All values below are estimates from a machine-learned model of what the named method would give, not calculations or measurements. Some random noise has been added.

Checked the ML-predicted r2SCAN relaxed separation energy per unit area for the In(101)-on-Al2O3(0001) (corundum type) interface carrying 5.1 atoms of F per square nanometre (remark: not checked against measurements) and got about 1.0 J/m^2.
In ML-predicted HSE06, the E_bind (> 0 is attractive) for neutral pair from neutral constituents associated with the Cr(Al)-O(i) associate in corundum (Al2O3) is 2.0 eV.
Applied to a Hf_Si-H_i pair in elemental silicon, ML-predicted HSE06 gives the binding energy (positive if they attract) (between neutral defects) as about 1.1 eV.
For H at the O position paired with an interstitial vanadium atom in hexagonal lanthana, ML-predicted HSE06 gives the E_b (energy released on pairing) for neutral pair from neutral constituents as about 2.5 eV.
ML-predicted r2SCAN+rVV10 puts the work of separation (relaxed, with the impurity staying on whichever surface gives the lower energy) for B-type pentoxide-structured Nb2O5(111) coated with Pt(111), with a sheet density of 7.9e14 B atoms per cm² at the boundary (remark: this method failed a lab check: a work of adhesion's change between two substrates) at 1.9 J/m^2.
Within the ML-predicted r2SCAN+rVV10 approximation, the film-substrate work of separation (including relaxation, with the impurity remaining on the surface where it is more stable) for Ni(001)/TiO2-ended cubic perovskite-structured SrTiO3(001) with N at 13.2 atoms per nm² between film and substrate (remark: this method failed a lab check: a work of adhesion's change between two substrates) takes the value 0.63 J/m^2.
In the ML-predicted HSE06 description of a pair made of Bi substituting for Ce and H in an interstitial position in fluorite CeO$_2$, the complex binding energy for neutral pair from neutral constituents (energy released on pairing) is 1.5 eV.
For Na(110) on TaN(001) (rock salt type) with an amount of Cl equivalent to 1/4 ML where the two meet (remark: not checked against measurements), the relaxed adhesion energy (work per area to split the interface, minimized over which surface keeps the impurity) expected from ML-predicted r2SCAN is 0.4 J/m^2.
For one Hf atom in an interstitial position trapped by a vacancy with three Mg on neighbouring lattice sites in diamond-cubic germanium (Fd-3m, cubic), the interstitial binding energy (relative to the existing neutral cluster and a distant neutral interstitial, positive if bound) at the ML-predicted HSE06 level of theory is 2.3 eV.
In the case of the Ag(001)/rock salt-structured HfC(001) stack with 14.0 S atoms per square nanometre between the layers (remark: this method has passed no lab check, and failed one on pairs that react), the relaxed separation work from ML-predicted r2SCAN+rVV10 is 1.2 J/m^2.
Within the ML-predicted r2SCAN+rVV10 approximation, the relaxed separation work for Zr(0001) on A-type sesquioxide-structured La2O3(0001) with 1.08 ML of Al trapped beneath the film (remark: this method failed a lab check: a work of adhesion's change between two substrates) takes the value about 1.6 J/m^2.
In the ML-predicted r2SCAN description of the Ti5Si3/Ge(100) heterointerface hosting an extra Cu atom between lattice sites (remark: an idealized interface), the energy of segregation (dopant at the optimal interface site minus dopant in the semiconductor) is -2.2 eV.
If you need the energy of segregation (dopant at the optimal interface site minus dopant in the semiconductor) for the Mg_Si substitutional defect at the buried interface of TaRu-covered Si(111) (remark: an idealized interface), ML-predicted r2SCAN gives -2.82 eV.
The ML-predicted HSE06 number for the binding energy Eb (> 0 is attractive) for neutral defects of Fe_i-Sb_As in CuAu-I ordered In0.5Ga0.5As (modeled as an ordered alloy) is 0.42 eV.
